Machine-learning estimates for materials that may not exist (not simulated directly)

## Fe4PS5 (C2/m, no. 12), neutral V_{Fe}, in the iron-rich limit
ML-r²SCAN results
defect formation enthalpy ΔHf: 0.7 eV

## Hf24Sn16N5O20 (R3m, no. 160), neutral V_{N}, in the nitrogen-rich limit
ML-r²SCAN results
defect formation enthalpy ΔHf: 3.3 eV